Values estimated by a neural network for materials that may not exist.

With ML-HSE06 + SOC, we obtain for In0.3125Ga0.6875As0.375Sb0.625/AlP0.3125Sb0.6875 on GaSb(110) (remark: this method failed a lab check) a valence-band offset (In₀.₃₁₂₅Ga₀.₆₈₇₅As₀.₃₇₅Sb₀.₆₂₅ minus AlP₀.₃₁₂₅Sb₀.₆₈₇₅) of 0.39 eV.

Calculations on CrRh6Co2 (P1) with ML-r2SCAN meta-GGA yield an E_form of 0.01 eV atom⁻¹.

Calculations on Ni₂HfO₄ (#1) with ML-r²SCAN+U yield an electron effective mass of 8.7 m0.

With ML-r2SCAN meta-GGA, we obtain for the (131) surface plane of MgAu₈Zn₂ (#12) a vacuum work function of 4.78 eV.

Calculations on the (332) surface plane of Mo₄RhGa (#97) with ML-r2SCAN meta-GGA yield a surface formation energy of 2.61 J m-2.

With ML-r²SCAN+rVV10 with HSE06 band edges, we obtain for the monolayer lead iodide/bismuth (01-12) interface (remark: this method failed a lab check) an n-type Schottky barrier height of -0.09 eV.

With ML-r2SCAN meta-GGA, we obtain for a neutral yttrium vacancy defect (Vac_Y) in YTiMnSi₂ (#119) (yttrium-rich environment) an energy of formation of 4.37 eV.

With ML-r2SCAN meta-GGA, we obtain for Ag3Cu2F7 (I4/mmm) an E_form of -1.44 eV atom⁻¹.

With ML-r²SCAN+rVV10, we obtain for C18H15Rh3O (P21) an electron effective mass of 4.8 m0.

Calculations on a neutral nickel vacancy defect (Vac_Ni) in HfZr₁₀In₄Ni₉ (#166) (nickel-rich environment) with ML-r2SCAN meta-GGA yield an energy of formation of 1.29 eV.

Calculations on an isolated Ni impurity in Hf (#217) with ML-r2SCAN meta-GGA yield a solution enthalpy referenced to the pure solute element of 0.49 eV.

Calculations on the (20-1) surface plane of ordered MoAs₁.₅P₀.₅ (#8) with ML-RPBE yield a RPBE ΔE_ads(*N) of 0.56 eV.

With ML-r²SCAN+rVV10 with HSE06 band edges, we obtain for R-3m NaTmS2(0001) on F-43m GaAs(111)B (remark: 4f levels left out) a valence-band offset (NaTmS₂ minus GaAs) of -1.89 eV.

With ML-r2SCAN meta-GGA, we obtain for sulfur in aluminum at 550 K a grain boundary segregation free energy of -1.06 eV.

With ML-r2SCAN meta-GGA, we obtain for the (110) surface plane of ScHfRh₂ (#139) a vacuum work function of 3.89 eV.

Calculations on AlV₃AsP₆ (#38) with ML-r²SCAN+rVV10 yield an E_form of -0.57 eV atom⁻¹.